Machine-learning estimates, not calculations

{"formula": "R-3m NaScO2(0001)/Pmc2_1 AlGaN2(100) [wurtzite (11-20)] interface", "xc": "ML-r2SCAN+rVV10", "work of separation [J/m²]": 0.91}
{"formula": "Pbcn Mo2C(010)/I4/mmm KrF2(101) interface", "xc": "ML-r2SCAN+rVV10", "remark": "this method failed a lab check: work of separation", "work of separation [J/m²]": 5.24}
{"formula": "P6_3/mmc Ta2AlC(0001)/P6_3/mmc Ho(10-10) interface", "xc": "ML-r2SCAN+rVV10", "work of separation [J/m²]": 3.64}
{"formula": "Fm-3m Ni(111) on R3m NiS(11-20)", "xc": "ML-r2SCAN+rVV10", "work of separation [J/m²]": 2.64}
{"formula": "P6_3/mmc Mg(0001)/Fm-3m Ni(110) interface", "xc": "ML-r2SCAN+rVV10", "work of separation [J/m²]": 3.1}
{"formula": "Immm Na2PtO2(001)/P4_2/nmc ZrO2(100) interface", "xc": "ML-r2SCAN+rVV10", "work of separation [J/m²]": 1.02}
{"formula": "P-3m1 NiTe2(0001)/P6_3/mcm Hf5Al3N(10-10) interface", "xc": "ML-r2SCAN+rVV10", "work of separation [J/m²]": 1.79}
{"formula": "I-42d CuGaS2(103)/P2_1 Te2O5(001) interface", "xc": "ML-r2SCAN+rVV10", "work of separation [J/m²]": 1.15}
{"formula": "TiAl(101)/CoSi(001) interface", "xc": "ML-r2SCAN+rVV10", "remark": "this method has passed no lab check, and failed one on pairs that react", "work of separation [J/m²]": 3.74}
{"formula": "P-6m2 MoP(0001)/R-3m NaInSe2(10-14) interface", "xc": "ML-r2SCAN+rVV10", "remark": "this method failed a lab check: work of separation", "work of separation [J/m²]": 2.5}
{"formula": "P-4m2 CdZnTe2(001) [zincblende (100)] on I-4 ZnIn2Te4(100)", "xc": "ML-r2SCAN+rVV10", "work of separation [J/m²]": 0.42}
{"formula": "Pd(001)/Si2N2O(010) interface", "xc": "ML-r2SCAN+rVV10", "remark": "this method failed its lab check", "work of separation [J/m²]": 2.16}